# Predictions of a model fitted to DFT for known or invented materials

A neutral Tl vacancy defect (VTl) in Pd5TlS in P4/mmm (Tl-rich) was studied in ML-r²SCAN, where its formation enthalpy equals 2.0 eV.